These calculated values have been blurred a little, so none is exact

We ran approximate HSE06 hybrid DFT on a nearest-neighbor Al<sub>Si</sub>–B<sub>Si</sub> pair in zircon-type HfSiO<sub>4</sub> (remark: Al_Si–B_Si can rearrange into a lower defect) and found that its E<sub>CBM</sub> - E(0/−1) is 6.14 eV. We ran approximate HSE06 hybrid DFT on a nearest-neighbor Sc<sub>Zr</sub>–Ta<sub>Zr</sub> pair in monoclinic ZrO<sub>2</sub> and found that its E<sub>CBM</sub> - E(+1/0) is 4.96 eV.